# Machine-learning estimates for real and hypothetical materials (not calculations)

Q: What does ML-r²SCAN+rVV10 give for I-4 InPS4(100) on Imma Zn2SnO4(001) [spinel (100)]?
A: The interface dipole Δ is 0.83 eV.